Rough figures, taken from calculations and perturbed at random.

For AlPt on amorphous Al2O3 (remark: a learned potential made the glass), the work of separation with slabs frozen at the interface geometry expected from approximate DFT (r2SCAN) is about 1.65 J/m^2.
Checked the approximate DFT (r2SCAN) work of separation with slabs frozen at the interface geometry for Ti3Tl/a-SiO2 (remark: a learned potential made the glass) and got about 0.79 J/m^2.
System: ML SnS2/W(110) (remark: the sheet didn't stay whole); functional: approximate r2SCAN+rVV10; unrelaxed interfacial cleavage energy: 7.58 J/m^2.
For ML Sb2Te3/Mg(0001), approximate r2SCAN+rVV10 gives the unrelaxed interfacial cleavage energy as 0.86 J/m^2.
We report the approximate r2SCAN+rVV10 unrelaxed interfacial cleavage energy for monolayer WSe2 on TaSe2 as 1.00 J/m^2.
As for Ta3Zn/a-ZrO2 (remark: a learned potential made the glass), the work of separation with slabs frozen at the interface geometry with approximate DFT (r2SCAN) comes out at about 2.81 J/m^2.
For reference, the approximate r2SCAN+rVV10 unrelaxed interfacial cleavage energy for ML BiOI/Y(0001) (remark: the sheet didn't stay whole) is 1.5 J/m^2.
The approximate DFT (r2SCAN) prediction for the work of separation with slabs frozen at the interface geometry of Mo3Cu on amorphous SiO2 (remark: a learned potential made the glass) is 1.17 J/m^2.
The unrelaxed interfacial cleavage energy that approximate r2SCAN+rVV10 assigns to ML MoSi2N4/Ti(11-20) is 1.71 J/m^2.
The unrelaxed interfacial cleavage energy for ML BiOCl/NbN(100), according to approximate r2SCAN+rVV10, is 1.20 J/m^2.
Entry for AlBa on amorphous ZrO2 (remark: a learned potential made the glass): approximate DFT (r2SCAN) work of separation with slabs frozen at the interface geometry = 2.1 J/m^2.
Here the work of separation with slabs frozen at the interface geometry for Ta3Si/a-ZrO2 (remark: a learned potential made the glass) is given by approximate DFT (r2SCAN) as 2.94 J/m^2.
With the approximate DFT (r2SCAN) functional, the work of separation with slabs frozen at the interface geometry for largely disordered MoPb on amorphous HfO2 with 4.5 O/nm² between them (remark: a learned potential made the glass) works out to 2.20 J/m^2.
System: ML α-In2Se3 (tetrahedral In down)/Sb(0001); functional: approximate r2SCAN+rVV10; unrelaxed interfacial cleavage energy: 0.36 J/m^2.
Evaluating the unrelaxed interfacial cleavage energy for monolayer h-BN on ZrTe2 with approximate r2SCAN+rVV10 gives 0.27 J/m^2.
For the work of separation with slabs frozen at the interface geometry for PdW/a-Al2O3 (remark: a learned potential made the glass), the approximate DFT (r2SCAN) value is about 1.91 J/m^2.
Density functional theory with approximate DFT (r2SCAN) puts the work of separation with slabs frozen at the interface geometry for crystalline Ti3Pt on amorphous Al2O3 with 4.5 O/nm² between them (remark: a learned potential made the glass) at about 3.37 J/m^2.
